Machine-learning estimates, not calculations

formula  space group  case  theory  migration barrier [eV]
hcp ruthenium metal  -  vacancy-assisted diffusion of substitutional sulfur on ruthenium sites  ML-predicted DFT (r2SCAN)  1.79
rhombohedral lithium tantalate  -  $\mathrm{Ar_{i}}$ migration, q=0  estimated hybrid DFT (HSE06)  0.92
θ-aluminum oxide  -  $\mathrm{I_{i}}$ migration, q=+1  ML-predicted hybrid DFT (HSE06)  0.41
diamond-cubic carbon  -  vacancy-assisted diffusion of substitutional hydrogen on carbon sites, q=-2  surrogate DFT (r2SCAN)  3.76
wurtzite zinc(II) oxide  -  $\mathrm{Zr_{i}}$ migration, q=+2  surrogate DFT (r2SCAN)  1.12
α-quartz silicon dioxide  -  interstitial vanadium diffusion, q=0  ML-estimated DFT (r2SCAN)  0.72
bixbyite scandia  -  $\mathrm{Sb_{i}}$ migration, q=+3  ML-DFT (r2SCAN)  1.85
Cu2O  Pn-3m  Zr migration by the interstitial mechanism, cuprite, charge +1  ML-estimated DFT (r2SCAN)  0.56
zinc-blende gallium(III) arsenide  -  vacancy-assisted diffusion of substitutional oxygen on arsenic sites, q=+2  surrogate hybrid DFT (HSE06)  2.54
SiC  P63mc  Fe migration by the interstitial mechanism, 4H, charge +1  ML-estimated DFT (r2SCAN)  2.35
zinc-blende boron nitride  -  vacancy-assisted diffusion of substitutional rhenium on boron sites, q=+1  ML-DFT (r2SCAN)  4.09
wurtzite beryllia  -  vacancy-assisted diffusion of substitutional yttrium on beryllium sites, q=-1  ML-predicted DFT (r2SCAN)  3.12
orthorhombic disilicon dinitride oxide  -  vacancy-assisted diffusion of substitutional sulfur on nitrogen sites, q=-2  surrogate hybrid DFT (HSE06)  4.99
garnet Y$_3$Al$_5$O$_{12}$  -  $\mathrm{Ru_{i}}$ migration, q=0  ML-DFT (r2SCAN)  0.94
rutile titania  -  vacancy-assisted diffusion of substitutional tantalum on titanium sites, q=-3  surrogate DFT (r2SCAN)  2.39
diamond-cubic germanium  -  vacancy-assisted diffusion of substitutional phosphorus on germanium sites, q=-1  ML-predicted hybrid DFT (HSE06)  1.61
AlN  P63mc  Mn migration by the interstitial mechanism, wurtzite, charge +1  ML-estimated DFT (r2SCAN)  2.59
fcc elemental silver  -  vacancy-assisted diffusion of substitutional copper on silver sites  ML-predicted DFT (r2SCAN)  0.59
zinc-blende cadmium telluride  -  $\mathrm{Si_{i}}$ migration, q=0  estimated DFT (r2SCAN)  0.5
HfO2  P21/c  Bi migration by the interstitial mechanism, monoclinic, charge 0  surrogate DFT (r2SCAN)  1.97
ordered zinc-blende In$_{0.5}$Ga$_{0.5}$As  -  $\mathrm{Fe_{i}}$ migration, q=0  ML-estimated DFT (r2SCAN)  0.34
rhombohedral LAO  -  $\mathrm{S_{i}}$ migration, q=+2  surrogate DFT (r2SCAN)  1.66
ordered ferroelectric Hf$_{0.5}$Zr$_{0.5}$O$_2$  -  $\mathrm{Re_{i}}$ migration, q=+3  ML-DFT (r2SCAN)  2.46
Y2O3  Ia-3  P migration by the interstitial mechanism, bixbyite, charge +1  surrogate hybrid DFT (HSE06)  1.38